Task: estimate the ML-r²SCAN result for SnPdSb in P21/c, no. 14.
Answer: predicted band gap 0.0 eV

Q: What does ML-r2SCAN+rVV10 give for the monoclinic Cu2SiSe3(010)/tetragonal Ga2AsP(100) [zincblende (110)] interface (remark: this method failed a lab check)?
A: The work of separation is 1.5 J/m².

Task: estimate the ML-r2SCAN+rVV10 result for Tm2TeSe2 in Immm, no. 71 (temperature: 300).
Answer: mean lattice thermal conductivity with one isotope of each element at 300 K by the Boltzmann equation in r2SCAN 4 W/(m K)

Q: What does ML-RPBE give for the (001) surface of Fe3Ni2 in Pmna?
A: The work function is 4.5 eV.

Q: What does ML-r²SCAN give for V9Sc8Hf2P13 in Pbcm, no. 57?
A: The plasma frequency is 1.5 eV.

Q: What does ML-r²SCAN give for Ba3Sr3ZrO8 in P21/c?
A: The mean electron mass is 0.7 electron masses.

Task: estimate the ML model of a dielectric-dependent hybrid + SOC result for PbZr0.25Ti0.75O3/Ca0.5Pb0.5ZrO3 on GdScO3(001) (remark: this method failed a lab check).
Answer: electron barrier from the first layer into the second 2.0 eV

Q: What does ML-r2SCAN+D3 give for Ga10Se83S7 glass (at.%) (remark: a learned potential made the glass)?
A: The formation energy is -0.1 eV/atom.